Estimated by a model fitted to DFT

| Compound | Method | Remark | Work of separation [J/m²] |
|---|---|---|---|
| LiGa(111) grown on Ba₃V₂O₈(0001) | surrogate r2SCAN+rVV10 | this method failed a lab check: work of separation | 0.9 |
| Pt₂Ge(10-10) grown on IrO₂(101) | surrogate r2SCAN+rVV10 | - | 2.1 |
| LaPd₃(100) grown on HfGe₂(010) | surrogate r2SCAN+rVV10 | - | 3.3 |
| Cu(100) grown on orthorhombic perovskite BaTiO₃(100) | surrogate r2SCAN+rVV10 | this method failed a lab check: work of separation | 1.4 |